beta-W, Te at infinite dilution / ML-r²SCAN / solution energy relative to the elemental solute 3.04 eV